Sc2PdPt (space group Fm-3m), (110) surface | ML-r2SCAN | CO adsorption energy (r2SCAN): -1.50 eV
Ta-Be-Zn compound Ta2Be3Zn (space group R-3m), (0001)-oriented surface | ML-RPBE | adsorption energy of atomic nitrogen at the GGA-RPBE level: -1.99 eV
Ni2BaAl (space group Fm-3m), (110) surface | an ML model of the study of adsorption in HSE06 (starting from r2SCAN's structures) | HSE06 adsorption energy of N: -0.87 eV
CaSc2O4 (space group Cmcm), (130) surface | an ML model of the study of adsorption in HSE06+D4 (starting from r2SCAN+rVV10's structures) | energy change on sulfur adsorption using the HSE06 hybrid functional with Grimme's D4 dispersion: 0.49 eV
indium titanium nitride (InTi3N2) (space group P63/mmc), (10-10)-oriented surface | ML-RPBE | H2O adsorption energy using the revised PBE functional of Hammer, Hansen and Nørskov: -0.60 eV
hafnium nitride (Hf6N5) (space group C2/m), (131)-oriented surface | an ML model of the study of adsorption in HSE06 (starting from r2SCAN's structures) | CH3 adsorption energy (HSE06): 0.12 eV
NaGaSi3As2 (space group R3m), (0001) surface | ML-r2SCAN | ΔE_F* (r2SCAN): -1.14 eV
Ho3Sc2Co3Ni2C10(010) surface (space group Cm) | ML-r2SCAN | ΔE_H* (r2SCAN): -0.89 eV
Ta3C2N(105) surface (space group Immm) | ML-RPBE | adsorption energy of atomic hydrogen at the GGA-RPBE level: -0.08 eV
Mn-Cu-Au compound MnCuAu2 (space group I4/mmm), (112)-oriented surface | an ML model of the study of adsorption in HSE06+D4 (starting from r2SCAN's structures) | energy change on hydrogen adsorption using the HSE06 hybrid functional with Grimme's D4 dispersion: -0.19 eV
CaLaRh2 (space group P4/mmm), (001) surface | ML-RPBE | NH adsorption energy using the revised PBE functional of Hammer, Hansen and Nørskov: -0.29 eV
platinum gallium germanide (Pt4GaGe) (space group P4/mmm), (112)-oriented surface | ML-RPBE | adsorption energy of atomic oxygen at the GGA-RPBE level: 1.16 eV